# Estimates from a network trained on simulations for possibly hypothetical materials (not calculations)

crystal; functional; specific interface energy γi [J/m²]
HfMo2 on CdSe(000-1); ML-r²SCAN; 0.22
PtSn₂ on CdS(0001); ML-r²SCAN; 0.64
Ti₂Pd on GaAs(110); ML-r²SCAN; 0.30
OsB2 on Si(111), with segregated Ca; ML-r²SCAN; 0.75
PtIn₂ on Ge(110); ML-r²SCAN; 0.83
PdCu₃ on H-terminated diamond(111); ML-r²SCAN; 0.38
MnSb on InGaAs₂(110); ML-r²SCAN; 1.48
ScB₁₂ on β-Ga₂O₃(001); ML-r²SCAN; 0.13